According to ML-r2SCAN+rVV10 with HSE06 band edges, I-4 Ni3P(100) on Cmc21 Rb2Se3(010) (remark: this method failed a lab check) has a Schottky barrier Φp of 1.2 eV. According to ML-r2SCAN+rVV10 with HSE06 band edges, Fm-3m Cu(111) on R-3c Ga2O3(01-12) (remark: this method failed a lab check) has a Schottky barrier Φp of 3.4 eV. At the ML-r2SCAN+rVV10 with HSE06 band edges level, P21212 Pd7Se4(110) on I222 Ag2BaSnSe4(010) (remark: this method failed a lab check) shows a Schottky barrier Φp of 0.0 eV. According to ML-r2SCAN+rVV10 with HSE06 band edges, P-3m1 PtSe2(0001) on P42/mbc PdSe(100) (remark: this method failed a lab check) has a Schottky barrier Φp of 0.7 eV. At the ML-r2SCAN+rVV10 with HSE06 band edges level, trigonal ZrSe₂(0001) contacted by marcasite-type CuSe₂(001) (remark: this method failed a lab check) shows a Schottky barrier Φp of 0.5 eV. According to ML-r2SCAN+rVV10 with HSE06 band edges, monoclinic YTaO₄(001) contacted by cubic ZrN(100), coincidence cell 3 (remark: this method failed a lab check) has a Schottky barrier Φp of 4.9 eV. According to ML-r2SCAN+rVV10 with HSE06 band edges, rhombohedral Ge₄As₂Te₇(0001) contacted by orthorhombic Ir₂Si(001) (remark: this method failed a lab check) has a Schottky barrier Φp of 0.0 eV. At the ML-r2SCAN+rVV10 with HSE06 band edges level, Fm-3m Al(111) on Ibam SiSe2(100) (remark: this method failed a lab check) shows a Schottky barrier Φp of 2.3 eV. At the ML-r2SCAN+rVV10 with HSE06 band edges level, Pbcn Mo2C(010) on F-43m BN(110) (remark: this method failed a lab check) shows a Schottky barrier Φp of 2.6 eV. According to ML-r2SCAN+rVV10 with HSE06 band edges, cubic ScAuSn(100) contacted by tetragonal Hf₃Si₂(111) (remark: this method failed a lab check) has a Schottky barrier Φp of -0.2 eV. At the ML-r2SCAN+rVV10 with HSE06 band edges level, rhombohedral GeTe(112̄0) contacted by tetragonal PaAs₂(001) (remark: this method failed a lab check) shows a Schottky barrier Φp of 0.0 eV. According to ML-r2SCAN+rVV10 with HSE06 band edges, R32 Ni3Se2(01-12) on F-43m BeTe(110) (remark: this method failed a lab check) has a Schottky barrier Φp of 0.8 eV. At the ML-r2SCAN+rVV10 with HSE06 band edges level, P63/mmc Dy(0001) on R3m CsGeI3(11-20) (remark: this method failed a lab check; 4f levels left out) shows a Schottky barrier Φp of 0.3 eV. According to ML-r2SCAN+rVV10 with HSE06 band edges, orthorhombic LaOS(110) contacted by CsCl-type ThTe(110), coincidence cell 2 (remark: this method failed a lab check) has a Schottky barrier Φp of 1.7 eV. According to ML-r2SCAN+rVV10 with HSE06 band edges, cubic MgAl₂O₄(100) contacted by hexagonal Pd₂Si(112̄1), coincidence cell 2 (remark: this method failed a lab check) has a Schottky barrier Φp of 4.1 eV. According to ML-r2SCAN+rVV10 with HSE06 band edges, orthorhombic YCuS₂(100) contacted by C15 YRh₂(111), coincidence cell 2 (remark: this method failed a lab check) has a Schottky barrier Φp of 1.9 eV. According to ML-r2SCAN+rVV10 with HSE06 band edges, α-CdP₂(100) contacted by hexagonal LaCu₂(101̄0) (remark: this method failed a lab check) has a Schottky barrier Φp of 1.3 eV. At the ML-r2SCAN+rVV10 with HSE06 band edges level, cubic GaAs(110) contacted by cubic LaS(100) (remark: this method failed a lab check) shows a Schottky barrier Φp of 0.5 eV. At the ML-r2SCAN+rVV10 with HSE06 band edges level, tetragonal Cu₂CdSnS₄(001) contacted by rutile RuO₂(110) (remark: this method failed a lab check) shows a Schottky barrier Φp of 0.6 eV. According to ML-r2SCAN+rVV10 with HSE06 band edges, antifluorite Na₂Te(111) contacted by tetragonal MnIr(110) (remark: this method failed a lab check) has a Schottky barrier Φp of 2.2 eV. According to ML-r2SCAN+rVV10 with HSE06 band edges, monoclinic Ga₂O₃(100) contacted by tetragonal NbP(101) (remark: this method failed a lab check) has a Schottky barrier Φp of 3.9 eV. At the ML-r2SCAN+rVV10 with HSE06 band edges level, orthorhombic Zn₂SnO₄(001) [spinel (100)] contacted by hexagonal LaGa₂(101̄2) (remark: this method failed a lab check) shows a Schottky barrier Φp of 3.0 eV. At the ML-r2SCAN+rVV10 with HSE06 band edges level, orthorhombic Ba₂PdF₆(111) contacted by orthorhombic Ir₃Si₄(100) (remark: this method failed a lab check) shows a Schottky barrier Φp of 3.0 eV. According to ML-r2SCAN+rVV10 with HSE06 band edges, trigonal CuScS₂(112̄0) contacted by WC-type ZrTe(101̄0) (remark: this method failed a lab check) has a Schottky barrier Φp of 0.7 eV.